# Neural-network predictions for materials that may not exist (not first-principles results)

ML-r2SCAN predicts that Ta8Cu in I4/mmm has an elastic constant (C11) of 273 GPa.
ML-r2SCAN+rVV10 gives CrTaO4 in P2/m a log moment slope with log volume of 0.25.